Machine-learning estimates for known or invented materials.

[ML-r²SCAN] Sn4Au3IrSr2 (No. 115): plasma frequency = 4.61 eV
[ML-r²SCAN] ZnFe3Mo56W4 (Cmmm): plasma frequency = 4.34 eV
[ML-r²SCAN] Nb5Re5Sb2Pb3 (No. 212): plasma frequency = 1.49 eV
[ML-r²SCAN] Pt2W (No. 71): plasma frequency = 6.02 eV
[ML-r2SCAN, from the Fermi surface] TeAlHf4 (No. 191): mean plasma frequency = 3.13 eV
[ML-r²SCAN] AlRhFeTa (No. 216): plasma frequency = 2.88 eV
[ML-r²SCAN] DyNb2Si2 (I4/mmm): plasma frequency = 4.12 eV
[ML-r²SCAN] Rh2PtAu3 (Amm2): plasma frequency = 4.56 eV
[ML-r²SCAN] Mg7Fe2Co7Si28Ir (No. 12): plasma frequency = 2.36 eV
[ML-r²SCAN] SrFe31 (Fm-3m): plasma frequency = 3.87 eV
[ML-r²SCAN] Ag3CuSc6 (No. 11): plasma frequency = 1.72 eV
[ML-r²SCAN] Ba6Ca12Cu9Si4Sn9 (No. 12): plasma frequency = 1.62 eV
[ML-r²SCAN] Sr6Ni3Po2 (Pmc21): plasma frequency = 1.27 eV
[ML-r²SCAN] Ag5NpHf2GeB4 (No. 25): plasma frequency = 2.99 eV
[ML-r²SCAN] Au5Rh4Pd (P4/mmm): plasma frequency = 5.18 eV
[ML-r²SCAN] Ti5Ag6Ca3 (No. 71): plasma frequency = 2.05 eV
[ML-r²SCAN] Np6In3FeTe2Pd7 (No. 189): plasma frequency = 1.72 eV
[ML-r²SCAN] CrGa3 (C2/m): plasma frequency = 2.50 eV
[ML-r2SCAN, from the Fermi surface] Sr5Si6Ge4Rh14 (No. 119): mean plasma frequency = 2.93 eV
[ML-r²SCAN] Sn2HfMg (No. 166): plasma frequency = 5.34 eV
[ML-r²SCAN] Nb4CuGe (I422): plasma frequency = 3.40 eV
[ML-r2SCAN, from the Fermi surface] Pt3Pa (No. 221): mean plasma frequency = 3.86 eV
[ML-r²SCAN] Ga2In4Mg7Ca2 (No. 123): plasma frequency = 4.91 eV
[ML-r²SCAN] Ti3AgLa2 (No. 69): plasma frequency = 2.23 eV